Neural-network predictions for known or invented materials (not calculations)

With ML-r2SCAN+D3, we obtain for gallium-magnesium-antimony-selenium glass (6 at.% Ga, 2 at.% Mg, 32 at.% Sb and 60 at.% Se) (remark: a learned potential made the glass) a predicted band gap (tail states excluded) of 1.51 eV.
Calculations on germanium-silicon-selenium glass (10 at.% Ge, 45 at.% Si and 45 at.% Se) with ML-r2SCAN (remark: a learned potential made the glass) yield a static relative permittivity εr of 9.6.
Calculations on tetragonal Ti₂SiSb₃ in P-4m2, no. 115 with ML-r2SCAN yield an ωp of 3.04 eV.
With ML-r2SCAN+rVV10, we obtain for a single zinc impurity atom in rhombohedral antimony in R-3m, no. 166 a solution energy E_sol (elemental solute reference) of 0.57 eV.
Calculations on Sn (100) on a zircon-type YPO₄ (100) substrate with ML-r2SCAN+rVV10 (remark: this method failed a lab check) yield a W_sep of 0.48 J m-2.
With an ML model of a dielectric-dependent hybrid + spin-orbit coupling, we obtain for the CaSnₓTi₁₋ₓO₃ (x = 0.5)–PbSnₓTi₁₋ₓO₃ (x = 0.25) heterointerface, (001) orientation, at the in-plane lattice constant of NdGaO₃ (remark: this method failed a lab check) an electron barrier from CaSn₀.₅Ti₀.₅O₃ into PbSn₀.₂₅Ti₀.₇₅O₃ of -1.31 eV.
Calculations on tetragonal Zr₂TiN₄ in P4₁22, no. 91 with ML-HSE06 yield a predicted band-gap energy of 1.46 eV.
With ML-r2SCAN+rVV10, we obtain for Pr10Sb3Te3 in P-62m (remark: 4f levels left out) a predicted band-gap energy of 0.00 eV.
With ML-r2SCAN, we obtain for neutral Vac_Bi in tetragonal K₄Ba₄Bi₄TiNi₃O₂₄ in I-42m, no. 121 (under bismuth-rich conditions) an E_f of 6.15 eV.
With ML-r2SCAN, we obtain for monoclinic BaNi₅O₆ in C2/m, no. 12 a static dielectric constant of 16.5.
With ML-r2SCAN+rVV10 with HSE06 band edges, we obtain for the cubic Ar (100)/cubic Si (110) heterojunction, lattice match 2 a hole barrier from Ar into Si of -5.65 eV.
With ML-r2SCAN, we obtain for an YH₂/AlGaAs₂ (001) Schottky junction an interfacial energy γ of -0.38 J m-2.
Calculations on germanium-antimony-tellurium-selenium glass (12 at.% Ge, 5 at.% Sb, 23 at.% Te and 60 at.% Se) with ML-r2SCAN+D3 (remark: a learned potential made the glass) yield a form. energy of -0.03 eV per atom.
Calculations on monoclinic La₆RhCl₁₁ in C2/m, no. 12 with ML-r2SCAN+rVV10 yield a hole mass of 3.5 m_0.
Calculations on the (12-1) surface of monoclinic BeZnOS in Pm, no. 6 with ML-r2SCAN+rVV10 yield a surface energy σ of 0.80 J m-2.
With ML-r2SCAN+D4, we obtain for Cs3HgAs10P5 in Pbcn a G-modulus of 7.5 GPa.
Calculations on the (100) surface of cubic Hf₃TaO₄ in Pm-3m, no. 221 with ML-RPBE yield an adsorption energy of atomic oxygen at the GGA-RPBE level of -1.97 eV.
With ML-r2SCAN, we obtain for Sc4ZrN2 in P3m1 a predicted band-gap energy of 0.00 eV.
Calculations on amorphous SiO₂/HfO₂ with a mixed-oxide dipole layer (50% W, 50% Zr) with ML-r2SCAN (remark: a learned potential made the glass; this method failed a lab check; the HfO2 is largely crystalline) yield a Vth shift of -0.150 V.
With ML-r2SCAN+rVV10, we obtain for a NiSi₂ (111) contact to Sb₂Te₃ monolayer a work of separation without relaxation of 0.59 J m-2.
With ML-r2SCAN, we obtain for orthorhombic Ca₂AuSi₃ in Fmmm, no. 69 a predicted band-gap energy of 0.00 eV.
With ML-r2SCAN+rVV10, we obtain for hexagonal GaS (0001) on top of tetragonal Sr₄As₂O (101) (remark: this method failed a lab check) a W_sep of 0.40 J m-2.
Calculations on K2TlCl5 in Immm with ML-r2SCAN and r2SCAN+rVV10 yield an ε∞ of 2.98.
Calculations on the (11-21) surface of hexagonal Pt₂Sn in P-62m, no. 189 with ML-RPBE yield an adsorption energy of atomic carbon at the GGA-RPBE level of 2.37 eV.
Calculations on orthorhombic Li₂SiS₃ in Cmc2₁, no. 36 with ML-r2SCAN (remark: without LO-TO splitting) yield a highest optical phonon frequency at Γ of 576 1/cm.
Calculations on the (011) surface of orthorhombic Ga₂SnSe₄ in Cccm, no. 66 with an ML model of the study of adsorption in HSE06+D4 (starting from r2SCAN+rVV10's structures) yield a ΔE_S* (HSE06+D4) of 0.46 eV.
Calculations on the (010) surface of monoclinic KGeClF₂ in P2₁/m, no. 11 with ML-r2SCAN yield a surface energy σ of 0.14 J m-2.
Calculations on the (10-10) surface of trigonal Ce₅ZrN₆ in P3m1, no. 156 with ML-RPBE yield an adsorption energy of atomic hydrogen at the GGA-RPBE level of -0.64 eV.
With ML-r2SCAN, we obtain for tetragonal Y₂MnIr₃Ge₄ in P-4m2, no. 115 a predicted band-gap energy of 0.00 eV.
Calculations on the (10-10) surface of rhombohedral Mg₄S in R-3m, no. 166 with ML-r2SCAN yield a surface energy σ of 0.65 J m-2.
Calculations on largely disordered Zn₃Pt deposited on a-ZrO₂ with ML-r2SCAN (remark: a learned potential made the glass) yield an ideal work of separation with unrelaxed surfaces of 1.34 J m-2.
Calculations on triclinic La₂Nb₇IrS₁₃ in P-1, no. 2 with ML-r2SCAN (remark: without LO-TO splitting) yield a highest optical phonon frequency at Γ of 414 1/cm.